Note: every value here is a machine-learned estimate of the named method's result; none was calculated or measured. Some random noise has been added.

The ML-estimated r2SCAN number for the segregation energy (negative when the best interface site is more stable than a site inside the semiconductor) of the C interstitial at the interface between Hf2Cu and SiGe(110) (remark: an idealized interface) is -3.0 eV.
At the ML-estimated r2SCAN level, the bulk-to-interface transfer energy (dopant energy at the best interface site minus that in the semiconductor) for one B atom in place of a host Si atom where Ta2Si meets Si(001) (remark: an idealized interface) is -1.08 eV.
Using ML-estimated HSE06, we find that the neutral-state binding energy for a pair of adjacent defects in BeO comprising the Ti-on-Be substitution and the Pd interstitial is 2.08 eV.
As for Cu(111) on anti-rutile-type Ti2N(111) with 7.8e14 atoms/cm² of Zr trapped beneath the film (remark: not checked against measurements), the relaxed work of separation with ML-estimated r2SCAN comes out at 3.0 J/m².
Evaluating the total vacancy-dopant binding energy for a monovacancy with one Al and two B substituted in its first shell in Si (Fd-3m) (remark: all defects neutral) with ML-estimated HSE06 gives 2.6 eV.
Within the ML-estimated HSE06 approximation, the pair binding energy (neutral charge states, negative if unbound) for a complex of a substitutional Pd atom and the C_i defect at nearest-neighbour separation in germanium takes the value about 1.3 eV.
The entry for one Zn atom in place of a host Si atom at the interface of Ga on Si(001) (remark: an idealized interface) records the ML-estimated r2SCAN segregation energy (best interface site versus semiconductor bulk, negative values favour pile-up) as -1.14 eV.
The ML-estimated HSE06 number for the binding energy of the added interstitial of the complex formed when an extra Mn atom between lattice sites joins a single SiV defect in Ge (Fd-3m) (remark: all defects neutral) is 4.54 eV.
We consider one Au atom in an interstitial position in the interfacial region of Pd3Pb/SiGe(001) (remark: an idealized interface), for which the ML-estimated r2SCAN segregation energy per dopant atom is about -3.0 eV.
The ML-estimated HSE06 number for the pair stabilization energy (energy saved by combining two neutral defects into a neutral complex) of the nearest-neighbour pair of Y on the Si sublattice and the Pd_i defect in Si is 2.09 eV.
The table lists the ML-estimated r2SCAN+rVV10 relaxed adhesion energy (work per area to split the interface, minimized over which surface keeps the impurity) for the interface between Zn(0001) and W2C(101) (ζ-Fe2N structure) containing Mg at 0.36 monolayer coverage (remark: this method has passed no lab check, and failed one on pairs that react) as 1.7 J/m².
ML-estimated r2SCAN+rVV10 puts the relaxed separation work (lower of the values for leaving the impurity on the film or on the substrate) for Al-ended 211 MAX-type V2AlC(0001) coated with Ca(111), with 8.6 Cl atoms per square nanometre at the boundary (remark: this method has passed no lab check, and failed one on pairs that react) at 1.00 J/m2.
We consider a pair of adjacent defects in α-quartz SiO2 comprising the Na_i defect and substitutional Mg on the Si site, for which the ML-estimated HSE06 neutral-pair binding energy (positive when the pair is more stable than its separate neutral parts) is 7.0 eV.
System: the W_i defect at the interface of amorphous Y2Zr2O7 on Si3Ge(001) (remark: an idealized interface; a learned potential made the glass); functional: ML-estimated r2SCAN; best-site segregation energy: about 0.57 eV.
For the segregation energy per atom (most stable interface position minus a position inside the semiconductor) for amorphous Ta0.9Nb0.1O2.5 on Si(001) with one As atom in place of a host Si atom at the interface (remark: an idealized interface; a learned potential made the glass), the ML-estimated r2SCAN value is -1.0 eV.
For the segregation energy (best interface site versus semiconductor bulk, negative values favour pile-up) of the Al-on-Ge substitution at the buried interface of Nb3Ge (A15)-covered Ge(110) (remark: an idealized interface), ML-estimated r2SCAN yields -0.9 eV.
The ML-estimated HSE06 binding energy of the added interstitial for the vacancy-centred N4V cluster in Ge after capturing one H atom in an interstitial position (remark: all defects neutral) is about 2.6 eV.
For reference, the ML-estimated HSE06 defect-pair binding energy (all species neutral, positive for attraction) for interstitial Cr as a nearest neighbour of interstitial N in β-Si3N4 is about 5.60 eV.
